{"compound": "Al3LiP2Se2", "space_group": "P-4m2", "system": "temperature: 300", "method": "ML-r2SCAN", "isotope-pure κph at T = 300 K, averaged over directions (BTE, r2SCAN) [W/(m K)]": 27.6}
{"compound": "CdGeP2 (cadmium germanium phosphide)", "space_group": "Pna21", "system": "temperature: 300", "method": "ML-r2SCAN", "isotope-pure κph at T = 300 K, averaged over directions (BTE, r2SCAN) [W/(m K)]": 13.9}
{"compound": "As5B6Na", "space_group": "C2/m", "system": "temperature: 300", "method": "ML-r2SCAN", "isotope-pure κph at T = 300 K, averaged over directions (BTE, r2SCAN) [W/(m K)]": 4.3}
{"compound": "Ba35PdO36", "space_group": "Amm2", "method": "ML-r2SCAN", "isotope-pure κph at T = 300 K, averaged over directions (BTE, r2SCAN) [W/(m K)]": 1.64}
{"compound": "Ag3AuS2 (silver gold sulfide)", "space_group": "I4132", "system": "300 K", "method": "ML-r2SCAN", "lattice thermal conductivity κl in the absence of isotopic disorder [W/(m K)]": 0.50}
{"compound": "LiBaGaTe3 (lithium barium gallium telluride)", "space_group": "P21/c", "system": "300 K", "method": "ML-r2SCAN", "lattice thermal conductivity κl in the absence of isotopic disorder [W/(m K)]": 0.61}
{"compound": "BeGa2SnAs4", "space_group": "I-42m", "method": "ML-r²SCAN+rVV10", "isotope-pure κph at T = 300 K, averaged over directions (BTE, r2SCAN) [W/(m K)]": 29.2}
{"compound": "Sc4Fe5Sn4O22", "space_group": "C2/c", "system": "at 300 K", "method": "ML-r2SCAN", "lattice thermal conductivity κl in the absence of isotopic disorder [W/(m K)]": 4.1}
{"compound": "Y5InN6 (yttrium indium nitride)", "space_group": "C2/m", "system": "300 K", "method": "ML-r2SCAN", "lattice thermal conductivity κl in the absence of isotopic disorder [W/(m K)]": 5.8}
{"compound": "OSe2Tm2", "space_group": "P21/c", "system": "300 K", "method": "ML-r2SCAN", "lattice thermal conductivity κl in the absence of isotopic disorder [W/(m K)]": 2.76}
{"compound": "Ag2CuF6 (silver copper fluoride)", "space_group": "P21/c", "system": "300 K", "method": "ML-r2SCAN", "lattice thermal conductivity κl in the absence of isotopic disorder [W/(m K)]": 1.63}
{"compound": "AsBa2DyS13Si4", "space_group": "Amm2", "method": "ML-r²SCAN+rVV10", "isotope-pure κph at T = 300 K, averaged over directions (BTE, r2SCAN) [W/(m K)]": 0.80}
{"compound": "AgBeSb (silver beryllium antimonide)", "space_group": "P63/mmc", "system": "300 K", "method": "ML-r2SCAN", "lattice thermal conductivity κl in the absence of isotopic disorder [W/(m K)]": 1.99}
{"compound": "Si3Ge5As2S5", "space_group": "P-1", "method": "ML-r²SCAN+rVV10", "isotope-pure κph at T = 300 K, averaged over directions (BTE, r2SCAN) [W/(m K)]": 8.3}
{"compound": "AgMg2AlS4", "space_group": "I-4", "method": "ML-r2SCAN", "isotope-pure κph at T = 300 K, averaged over directions (BTE, r2SCAN) [W/(m K)]": 3.3}
{"compound": "Sr2ZnWO6 (strontium zinc tungstate)", "space_group": "R3", "system": "300 K", "method": "ML-r²SCAN+U", "lattice thermal conductivity κl in the absence of isotopic disorder [W/(m K)]": 2.04}